Estimates for ideal, clean interfaces

When a Sr(111)/Si-terminated V3Si(111) stack is calculated with ML-estimated r2SCAN+rVV10 (remark: this method has passed no lab check, and failed one on pairs that react), the separation work is 1.69 J/m2. We ran ML-estimated r2SCAN+rVV10 on P63/mmc Ti(10-11) on Fd-3m NdMg2(111) and found that its ideal work of separation (W_sep) is 2.66 J/m2. When orthorhombic Gd3NbO7(111)/tetragonal CuAlS2(101) is calculated with ML-estimated r2SCAN+rVV10, the ideal work of separation (W_sep) is 1.4 J/m2. When Pm-3n Nb3Ge(100) on P-1 Mg2V2O7(010) is calculated with ML-estimated r2SCAN+rVV10 (remark: this method failed a lab check: work of separation), the ideal work of separation (W_sep) is 1.92 J/m2. When B2 TiTc(110)/hexagonal LaGa2(0001) is calculated with ML-estimated r2SCAN+rVV10, the ideal work of separation (W_sep) is 3.38 J/m2. When hexagonal YCu5(11-21)/tetragonal HfH2(101) is calculated with ML-estimated r2SCAN+rVV10, the ideal work of separation (W_sep) is 2.3 J/m2. We ran ML-estimated r2SCAN+rVV10 on rhombohedral Pt3Te4(0001)/orthorhombic Ag2BaSnS4(010) (remark: this method failed a lab check: work of separation) and found that its ideal work of separation (W_sep) is 0.34 J/m2. We ran ML-estimated r2SCAN+rVV10 on a Sr(001)/BaO(110) stack (remark: this method failed a lab check: a work of adhesion's change between two substrates) and found that its separation work is 0.95 J/m2. When cubic LaH2(111)/trigonal TiTe2(0001) is calculated with ML-estimated r2SCAN+rVV10, the ideal work of separation (W_sep) is 1.25 J/m2. When fcc Ni(111)/cubic InP(111)B is calculated with ML-estimated r2SCAN+rVV10 (remark: this method failed a lab check: work of separation), the ideal work of separation (W_sep) is 2.9 J/m2. We ran ML-estimated r2SCAN+rVV10 on a Rh(111)/ReO3(110) stack (remark: this method has passed no lab check, and failed one on pairs that react) and found that its separation work is 0.88 J/m2. We ran ML-estimated r2SCAN+rVV10 on monoclinic Sr2Ru3O10(100)/tetragonal TiSb2(112) and found that its ideal work of separation (W_sep) is 2.47 J/m2.